Surrogate-model predictions

Within ML-estimated r2SCAN+rVV10, FeGa3(101) covered by TiO2(100) (P42/mnm) is found to have an interfacial work of separation of 1.17 J m-2.
Within ML-estimated r2SCAN+rVV10, Sr(10-10) covered by Er(0001) is found to have an interfacial work of separation of 1.4 J m-2.
Within ML-estimated r2SCAN+rVV10, Nb3Sn(110) covered by InTe(110) is found to have an interfacial work of separation of 2.74 J m-2.
Within ML-estimated r2SCAN+rVV10, P-3m1 HfSe2(0001) on Cccm SrGa2Te4(110) is found to have an interfacial work of separation of 0.22 J m-2.
RbTbSe2(10-14) covered by TiRu(110) was studied in ML-estimated r2SCAN+rVV10 (remark: this method failed a lab check: work of separation), where its interfacial work of separation equals 1.49 J m-2.
Bi2TeO5(100) covered by Co2FeSi(100) was studied in ML-estimated r2SCAN+rVV10 (remark: this method failed a lab check: work of separation), where its interfacial work of separation equals 1.59 J m-2.
Co2FeSi(100) covered by ZrRh3(100) was studied in ML-estimated r2SCAN+rVV10, where its interfacial work of separation equals 6.25 J m-2.
Within ML-estimated r2SCAN+rVV10, Ca2V2O7(001) covered by SrSn(010) (remark: this method failed a lab check: work of separation) is found to have an interfacial work of separation of 1.19 J m-2.
Bi2Se3(0001) covered by KTbS2(10-11) was studied in ML-estimated r2SCAN+rVV10, where its interfacial work of separation equals 0.21 J m-2.
AlAs(110) covered by Ba4As2O(001) was studied in ML-estimated r2SCAN+rVV10, where its interfacial work of separation equals 0.63 J m-2.
Ni(001)/Ta2C(01−11) was studied in ML-estimated r2SCAN+rVV10 (remark: this method has passed no lab check, and failed one on pairs that react), where its interfacial work of separation equals 4.46 J m-2.
Within ML-estimated r2SCAN+rVV10, Ir3Si(001) covered by LaCu2(0001) is found to have an interfacial work of separation of 3.87 J m-2.
Sc(0001)/ThO2(111) was studied in ML-estimated r2SCAN+rVV10 (remark: this method failed a lab check: a work of adhesion's change between two substrates), where its interfacial work of separation equals 1.54 J m-2.
Within ML-estimated r2SCAN+rVV10, RuGa2(001) covered by hexagonal Co(10-10) (remark: this method failed a lab check: work of separation) is found to have an interfacial work of separation of 3.72 J m-2.
Within ML-estimated r2SCAN+rVV10, P6/mmm LaGa2(0001) on P63/mmc Zr(0001) is found to have an interfacial work of separation of 3.34 J m-2.
P63/mmc Ru2B3(10-10) on I4/mcm Hf2Si(101) was studied in ML-estimated r2SCAN+rVV10, where its interfacial work of separation equals 4.66 J m-2.